# Output of a DFT surrogate for known or invented materials

ML-r2SCAN+rVV10 with HSE06 band edges run on P3121 BeF2(10-11) on Pbam Ca2SnO4(101) finished: valence-band edge of BeF2 above that of Ca2SnO4 = -4.12 eV
ML-r2SCAN+rVV10 with HSE06 band edges run on cubic LiBr(100)/cubic LiCl(100) heterojunction finished: valence-band edge of LiBr above that of LiCl = 1.07 eV
ML-r2SCAN+rVV10 with HSE06 band edges run on I4/mmm Ba2ZrS4(110) on I4/mmm BaO2(001) finished: valence-band edge of Ba2ZrS4 above that of BaO2 = 0.40 eV
ML-r2SCAN+rVV10 with HSE06 band edges run on I-4 Cu2ZnGeTe4(001) on P42/nmc HfO2(001) finished: valence-band edge of Cu2ZnGeTe4 above that of HfO2 = 4.17 eV
ML-r2SCAN+rVV10 with HSE06 band edges run on tetragonal AgInSe2(110)/orthorhombic MgGeN2(100) heterojunction finished: valence-band edge of AgInSe2 above that of MgGeN2 = 1.19 eV
ML-r2SCAN+rVV10 with HSE06 band edges run on rhombohedral NaInSe2(11-20)/cubic CaF2(111) heterojunction finished: valence-band edge of NaInSe2 above that of CaF2 = 4.37 eV
ML-r2SCAN+rVV10 with HSE06 band edges run on orthorhombic BaI2(101)/orthorhombic perovskite BaTiO3(100) heterojunction finished: valence-band edge of BaI2 above that of BaTiO3 = 1.80 eV
ML-r2SCAN+rVV10 with HSE06 band edges run on cubic ScPdSb(100)/tetragonal GeO2(110) heterojunction finished: valence-band edge of ScPdSb above that of GeO2 = 3.78 eV